Surrogate-model predictions

At the estimated r2SCAN+rVV10 level, cubic CuAu3(110) deposited on cubic ScS(100) shows a work of separation of 1.7 J/m². According to estimated r2SCAN+rVV10, cubic RhSi(110) deposited on tetragonal InGaAs2(100) [zincblende (110)] (remark: this method failed a lab check: work of separation) has a work of separation of 1.4 J/m². According to estimated r2SCAN+rVV10, cubic CuS2(110) deposited on W(110) (Pm-3n) has a work of separation of 4.4 J/m². At the estimated r2SCAN+rVV10 level, hexagonal Tc(10-10) deposited on cubic Nb(111) shows a work of separation of 4.8 J/m². At the estimated r2SCAN+rVV10 level, cubic Th(100) deposited on cubic C(100) (remark: this method failed a lab check: work of separation) shows a work of separation of 4.6 J/m². According to estimated r2SCAN+rVV10, a Zn(0001)/WSi-ended W5Si3(110) stack (remark: this method has passed no lab check, and failed one on pairs that react) has a work of separation of 3.1 J/m². According to estimated r2SCAN+rVV10, Fd-3m LaRh2(110) on P63/mcm Hf5Ge3(10-10) has a work of separation of 4.8 J/m². At the estimated r2SCAN+rVV10 level, hexagonal HfB2(0001) deposited on cubic Ge(100) (remark: this method failed a lab check: work of separation) shows a work of separation of 3.3 J/m². According to estimated r2SCAN+rVV10, cubic ScRh3(110) deposited on cubic LaMg3(110) has a work of separation of 3.7 J/m². At the estimated r2SCAN+rVV10 level, orthorhombic SrNbO3(100) deposited on tetragonal TiH2(101) shows a work of separation of 1.6 J/m². According to estimated r2SCAN+rVV10, cubic HoRh(110) deposited on tetragonal Ni3P(101) has a work of separation of 3.2 J/m². At the estimated r2SCAN+rVV10 level, tetragonal FePt(101) deposited on tetragonal Sr2TiO4(001) (remark: this method failed a lab check: work of separation) shows a work of separation of 0.8 J/m². At the estimated r2SCAN+rVV10 level, P63/mmc PtSn(10-10) on Fm-3m Rh(111) shows a work of separation of 2.8 J/m². According to estimated r2SCAN+rVV10, I-42m V3S(100) on Cmcm YGe(010) has a work of separation of 2.7 J/m². According to estimated r2SCAN+rVV10, tetragonal V5Si3(100) deposited on orthorhombic PtO2(010) (remark: this method failed a lab check: work of separation) has a work of separation of 4.9 J/m². According to estimated r2SCAN+rVV10, orthorhombic CaBr2(110) deposited on rhombohedral CsICl2(11-20) has a work of separation of 0.3 J/m². According to estimated r2SCAN+rVV10, cubic Th(111) deposited on hexagonal Os(0001) has a work of separation of 4.3 J/m². According to estimated r2SCAN+rVV10, orthorhombic Cu3AsS4(010) deposited on trigonal Li2ZrF6(10-11) has a work of separation of 0.3 J/m². At the estimated r2SCAN+rVV10 level, hexagonal ZrB2(0001) deposited on rhombohedral MoS2(0001) (remark: this method failed a lab check: work of separation) shows a work of separation of 2.9 J/m². According to estimated r2SCAN+rVV10, hexagonal V2GaC(0001) deposited on hexagonal YB2(10-11) has a work of separation of 3.8 J/m². At the estimated r2SCAN+rVV10 level, cubic NbC(100) deposited on cubic CuAu3(100) shows a work of separation of 2.3 J/m². According to estimated r2SCAN+rVV10, I41md NbAs(101) on Pa-3 PtAs2(110) (remark: this method failed a lab check: work of separation) has a work of separation of 2.5 J/m². According to estimated r2SCAN+rVV10, tetragonal ThOTe(001) deposited on rhombohedral LaAlO3(01-12) has a work of separation of 0.3 J/m². According to estimated r2SCAN+rVV10, orthorhombic ZrGe2(021) deposited on tetragonal RuO2(100) has a work of separation of 2.5 J/m². At the estimated r2SCAN+rVV10 level, R32 Ni3Se2(01-12) on Fm-3m ScB12(110) shows a work of separation of 1.6 J/m². According to estimated r2SCAN+rVV10, Pm-3m Ni3Si(110) on Cmc21 Si2N2O(110) (remark: this method failed a lab check: work of separation) has a work of separation of 2.4 J/m². According to estimated r2SCAN+rVV10, orthorhombic V3B4(001) deposited on cubic NdCd(100) has a work of separation of 3.1 J/m². According to estimated r2SCAN+rVV10, Im-3m Cr(110) on I-4 Zr3Te(110) has a work of separation of 3.6 J/m². According to estimated r2SCAN+rVV10, cubic SrMg(100) deposited on tetragonal Mn3Ga(001) has a work of separation of 2.1 J/m². According to estimated r2SCAN+rVV10, P-6m2 GaSe(0001) on C2/c Bi2Ti4O11(20-1) has a work of separation of 0.2 J/m². According to estimated r2SCAN+rVV10, P-3m1 Ta2C(10-10) on P63/mmc BaAgSb(10-12) (remark: this method failed a lab check: work of separation) has a work of separation of 2.2 J/m². According to estimated r2SCAN+rVV10, Fm-3m Au(111) on I4/mcm Nb5Ge3(101) has a work of separation of 3 J/m².